Estimates, from a fitted model

-- ML-estimated a lattice parameter of Cs2Pt2Br3I3 (Pm-3m) is 8.8 Angstrom
tetragonal CsEuZn₄As₄ (P4/mmm, No. 123) exhibits an ML-estimated lattice constant a of 4.981 angstroms.
Inset: cubic CeNi₂In (Fm3̄m, No. 225); ML-estimated in-plane lattice constant = 5.55 ångströms.
pretty sure the ML-estimated in-plane lattice constant of hexagonal ErGeTe [P6₃mc, No. 186] is 3.405 Å